Predictions of a model fitted to DFT for known or invented materials:

With ML-r2SCAN+rVV10, we obtain for Cu3Au(111) on WB(110) (α-MoB structure) (remark: this method failed a lab check) a work of separation of 3.03 J/m².
Calculations on Hf2Ti6Ga3WC3 in P21/m with ML-r2SCAN yield a shear modulus of 100 GPa.
Calculations on the (001) face of Co3Os2Mo3 in P42/n, tetragonal with ML-r2SCAN yield a surface energy of 2.85 J/m2.
Calculations on CoMn5P6O24 in P1, triclinic with ML-HSE06, on the structure from r2SCAN+U yield an electronic permittivity of 3.63.
With ML-r2SCAN, we obtain for AuSc7B24O48 in C2 a mean electron mass of 18.1 m_e.
With ML-r2SCAN with HSE06 band edges, we obtain for Si(110) contacted by Sc2Pt, with Be segregation (remark: this method failed a lab check) an electron barrier of 0.35 eV.
Calculations on Ga2AgY3 in P4/mmm, tetragonal with ML-r2SCAN yield a bulk modulus of 70 GPa.
With ML-r2SCAN, we obtain for Cu3Se4 in C2/m, monoclinic an energy of formation of -0.11 eV/atom.
With ML-r2SCAN, we obtain for the neutral carbon vacancy in Ti4Hf22C2N23 in P3m1, trigonal (C-rich limit) a defect formation energy of 1.44 eV.
With ML-r2SCAN, we obtain for the (10-11) surface of Al4As6O21 in P-62c a surface energy of 0.84 J/m2.
Calculations on Hf3Sr2S8 in P-3m1, trigonal with ML-r2SCAN and r2SCAN+rVV10 yield a static permittivity of 17.7.
Calculations on the (11-20) face of TaZr2N3 in P63/mmc, hexagonal with ML-r2SCAN yield a work function of 3.44 eV.
Calculations on a dilute Sc solute in Ca (calcium metal) in Im-3m, cubic with ML-r2SCAN yield a heat of solution from its element of 0.87 eV.
With ML-r2SCAN+U, we obtain for SrPb3(HfO3)4 in R32 a hole mass of 1.41 m_e.
With ML-r2SCAN+rVV10, we obtain for Cd2F3Cl in C2/m, monoclinic a hole mass of 3.5 m_e.
With ML-r2SCAN, we obtain for Y5As2O10Cl in P-1, triclinic an electronic permittivity of 3.93.
Calculations on bilayer MoNCl3 with ML-r2SCAN+rVV10 (remark: this method failed a lab check) yield a work of separation of 0.161 J/m².
With an ML model of a dielectric-dependent hybrid with spin–orbit coupling, we obtain for a β-Al1.5In0.25Ga0.25O3/β-(Al0.375Ga0.625)2O3 heterostructure, (001) orientation, at the in-plane lattice constant of β-Al0.25Ga1.75O3 (remark: this method failed a lab check) an electron barrier from the first layer into the second of -0.23 eV.
With ML-r2SCAN, we obtain for ZnCuNiLa in R3m, rhombohedral a shear modulus of 28.7 GPa.
Calculations on NbCr2 on Si(111) with ML-r2SCAN with HSE06 band edges (remark: this method failed a lab check) yield an electron barrier of 0.41 eV.
With ML-r2SCAN with HSE06's shift, we obtain for amorphous Al0.56Si0.3Zr0.14O1.72 (remark: a learned potential made the glass; this method failed a lab check) an estimated Tauc gap of 5.69 eV.
Calculations on Sc dissolved in Cu at 750 K with ML-r2SCAN yield a free energy of segregation to grain boundaries of -0.79 eV.
With ML-r2SCAN, we obtain for LuScB2O6 in R-3, rhombohedral a mean electron mass of 2.04 m_e.
With ML-r2SCAN+rVV10, we obtain for Ni2Si(101) (Pnma) on a ZrSe2(0001) (P-3m1) substrate (remark: this method failed a lab check) a work of separation of 1.02 J/m².
With ML-r2SCAN, we obtain for Li2W2O7 (lithium ditungstate) in P-1, triclinic a bulk modulus of 59 GPa.
With ML-HSE06 with spin–orbit coupling, we obtain for an InAlAs (31.25% In)/MgSeTe (12.5% Te) heterostructure, (001) orientation, at the in-plane lattice constant of In0.81Al0.19As (remark: this method failed a lab check) an electron barrier from the first layer into the second of 0.27 eV.
With ML-r2SCAN+rVV10, we obtain for EuCaH2Cl2 in P4mm, tetragonal a mean electron mass of 0.65 m_e.
Calculations on the KMgF3(100) (Pm-3m)/ZnGeP2(110) (I-42d) heterointerface with ML-r2SCAN+rVV10 with HSE06 band edges yield a valence offset (film less substrate) of -4.04 eV.
Calculations on nitrogen substituting for oxygen in La2O4 in C2/m, monoclinic with an ML model of the study of a defect (r2SCAN, against HSE06's band edges) (remark: further charges may be stable) yield a defect's formation energy in mid-gap, under the growth that favours it of 3.47 eV.
Calculations on the (010) face of C4H6ClAgN10 in P2/c, monoclinic (from the bulk band edges) with ML-r2SCAN+rVV10 yield an ionization energy of 5.87 eV.
Calculations on an amorphous SiO2/HfO2 stack with an oxide layer whose cations are 75% indium and 25% cerium with ML-r2SCAN (remark: a learned potential made the glass; this method failed a lab check; the HfO2 is largely crystalline) yield a threshold shift of -0.244 V.
Calculations on Al7SiPb8 in P63/mmc with ML-r2SCAN yield an estimated band gap of 0.00 eV.